Surrogate-model predictions

| Compound | Space group | Case | Functional | Remark | Result |
|---|---|---|---|---|---|
| theta-Al2O3 | - | vacancy left by a missing Al atom adjacent to the Ge_Al substitutional defect | ML-estimated HSE06 | - | binding energy (positive if they attract) (Fermi level at the valence band's top) -0.9 eV |
| HfO2 | Pca21 | complex of a Sc_Hf substitution and an extra, interstitial N atom | ML-HSE06 | shallow levels aren't counted | transition level above valence band (+1/0) 2.21 eV |